Rough figures, taken from calculations and perturbed at random

| Crystal | System | Functional | E(-1/-3) − E_VBM [eV] |
|---|---|---|---|
| polar orthorhombic HfO2 | C on O's site next to N on O's site | approximate HSE06 | 3.54 |